A fitted model's guesses

ML-r2SCAN+rVV10 with HSE06 band edges gives the antimonene monolayer/iridium (111) interface (remark: this method failed a lab check) an electron barrier of 1.0 eV.
ML-r2SCAN+rVV10 with HSE06 band edges gives the WSSe monolayer (S side down)/palladium (110) interface (remark: this method failed a lab check) an electron barrier of 0.9 eV.
ML-r2SCAN+rVV10 with HSE06 band edges predicts that the WSi₂N₄ monolayer/Td-WTe₂ interface (remark: this method failed a lab check) has an electron barrier of 1.6 eV.
ML-r2SCAN+rVV10 with HSE06 band edges gives the germanium selenide monolayer/tungsten (111) interface (remark: this method failed a lab check) an electron barrier of 1.1 eV.